Surrogate-model predictions

Q: What does estimated r2SCAN+rVV10 give for P63/mmc Zr(0001) on Pnma SrH2(011) (remark: this method failed a lab check: work of separation)?
A: The ideal work of separation is 1.81 J/m2.

Q: What does estimated r2SCAN+rVV10 give for Cd (0001) in contact with Y2Si2O7 (110) (thortveitite type) (remark: this method failed a lab check: a work of adhesion's change between two substrates)?
A: The ideal work of separation is 0.56 J/m2.

Task: estimate the estimated r2SCAN+rVV10 result for a film of VH2 (111) [Fm-3m] on WN (0001) [P-6m2].
Answer: ideal work of separation 5.18 J/m2

Task: estimate the estimated r2SCAN+rVV10 result for Pm-3m YPd3(100) on I4/mcm Ba3TiS5(001) (remark: this method failed a lab check: work of separation).
Answer: ideal work of separation 1.37 J/m2

Q: What does estimated r2SCAN+rVV10 give for a film of YB4 (100) [P4/mbm] on LaPb3 (100) [Pm-3m]?
A: The ideal work of separation is 1.84 J/m2.

Task: estimate the estimated r2SCAN+rVV10 result for a film of Mo3Ge (111) [Pm-3n] on Rb2PtCl6 (111) [Fm-3m] (remark: this method failed a lab check: work of separation).
Answer: ideal work of separation 1.7 J/m2

Q: What does estimated r2SCAN+rVV10 give for Fm-3m ScSb(100) on Pnma TiB(101)?
A: The ideal work of separation is 2.44 J/m2.

Task: estimate the estimated r2SCAN+rVV10 result for a film of NiSi2 (111) [Fm-3m] on Ni2Si (001) [Pnma].
Answer: ideal work of separation 2.92 J/m2

Task: estimate the estimated r2SCAN+rVV10 result for a film of BaMoO3 (100) [Pm-3m] on Na2Se (110) [Fm-3m] (remark: this method failed a lab check: work of separation).
Answer: ideal work of separation 0.9 J/m2

Q: What does estimated r2SCAN+rVV10 give for a film of Ti3B4 (001) [Immm] on Al (110) [Fm-3m]?
A: The ideal work of separation is 3.02 J/m2.

Task: estimate the estimated r2SCAN+rVV10 result for a film of Cr (110) [Im-3m] on YGe3 (001) [Cmcm].
Answer: ideal work of separation 2.94 J/m2

Task: estimate the estimated r2SCAN+rVV10 result for a film of Cu3Au (111) [Pm-3m] on MgF2 (101) [P4_2/mnm] (remark: this method failed a lab check: work of separation).
Answer: ideal work of separation 0.65 J/m2

Q: What does estimated r2SCAN+rVV10 give for a film of Gd2BiO2 (001) [I4/mmm] on Ir2Si (001) [Pnma]?
A: The ideal work of separation is 3.31 J/m2.

Q: What does estimated r2SCAN+rVV10 give for a film of SrY2O4 (001) [Pnma] on Rb2TeCl6 (100) [Fm-3m]?
A: The ideal work of separation is 0.42 J/m2.

Task: estimate the estimated r2SCAN+rVV10 result for P212121 As2O5(110) on F-43m BAs(110).
Answer: ideal work of separation 0.99 J/m2

Q: What does estimated r2SCAN+rVV10 give for a film of TiSi2 (111) [Fddd] on NiSb (10-10) [P6_3/mmc]?
A: The ideal work of separation is 1.77 J/m2.

Task: estimate the estimated r2SCAN+rVV10 result for Re (0001) in contact with VSi2 (11−21) (C40 type) (remark: this method has passed no lab check, and failed one on pairs that react).
Answer: ideal work of separation 4.52 J/m2

Q: What does estimated r2SCAN+rVV10 give for Zr (0001) in contact with Al2O3 (100) (β-gallia structure) (remark: this method failed a lab check: a work of adhesion's change between two substrates)?
A: The ideal work of separation is 1.33 J/m2.

Q: What does estimated r2SCAN+rVV10 give for a film of YB2 (11-20) [P6/mmm] on BP (110) [F-43m] (remark: this method failed a lab check: work of separation)?
A: The ideal work of separation is 2.28 J/m2.

Q: What does estimated r2SCAN+rVV10 give for a film of PdCoO2 (01-12) [R-3m] on CaMg2As2 (10-11) [P-3m1] (remark: this method failed a lab check: work of separation)?
A: The ideal work of separation is 1.01 J/m2.

Q: What does estimated r2SCAN+rVV10 give for a film of Ru (0001) [P6_3/mmc] on Nb3Sn (110) [Pm-3n]?
A: The ideal work of separation is 5.11 J/m2.

Q: What does estimated r2SCAN+rVV10 give for a film of BaSiN2 (010) [Cmce] on Cu3TaSe4 (110) [P-43m]?
A: The ideal work of separation is 0.97 J/m2.

Q: What does estimated r2SCAN+rVV10 give for a film of TmMg (110) [Pm-3m] on Co2Si (100) [Pnma]?
A: The ideal work of separation is 4.12 J/m2.

Q: What does estimated r2SCAN+rVV10 give for P63/mmc ZrNi3(10-10) on Im-3m Na(110)?
A: The ideal work of separation is 1.54 J/m2.